Approximate values from a learned model for real and hypothetical materials (not calculations)

compound & symmetry & system & functional & result \\
\hline
LiI(110)/Si$_3$Ge(112) [diamond structure (110)] heterostructure & - & - & ML-r2SCAN+rVV10 with HSE06 band edges & conduction band discontinuity ΔE$_c$ (positive if higher in LiI) 2.13 eV \\
Rb3Na2Br5 & Immm & - & ML-r2SCAN+rVV10 shifted to the HSE06 gap & α$_{direct}$ at λ = 589 nm 0.0 per μm \\
Ag3 Br2 F6 Nb1 & No. 12 & - & ML-r2SCAN shifted to the HSE06 gap & static electronic birefringence 0.092 \\
Ba6 Ga1 La3 N6 S3 & No. 9 & at 300 K & ML-DFT-r2SCAN & ρc_v 1.58 MJ/(m³ K) \\
Ni2Cu3P & P4/mmm & - & ML-DFT-r2SCAN & incompressibility K 177 GPa \\
Pd1 Sc3 Zn8 & No. 160 & - & ML-DFT-r2SCAN & visible transmittance T$_{vis}$ at a film thickness of 10 nm 29.5 % \\
F3 H9 N15 O2 & No. 4 & - & ML-r2SCAN + SOC & conduction band spin-splitting energy 0.0 meV \\
As1 Rh1 S1 & No. 198 & - & ML-DFT-r2SCAN & Fröhlich coupling constant α for electrons 0.222 \\